Estimates for ideal, clean interfaces

P-6m2 MoC(10-10) on P63/mmc Os(10-10) was studied in surrogate r²SCAN+rVV10, where its work of separation equals 5.69 J/m².